# Learned estimates of DFT results for known or invented materials (not first-principles results)

ML-r2SCAN with HSE06 band edges run on cubic KY3F10, Se incorporated on the F sublattice (remark: further charges may be stable) finished: ε(0/−) − E_v = 4.64 eV